Estimates, from a fitted model

ML-estimated volume per atom [Å³]:
Re3Se7I7 [P31c]: 31.0
SmH₆C₃O₉: 10.35
SnCo₂Tl: 16.76
ClOs2B2: 13.65
Ba₂Ta₂Se₃O₂: 21.6
TaK₂PO₆: 14.56
Ni₃Co₆InTaHf: 12.81
Mn₃BaSiP₄: 19.74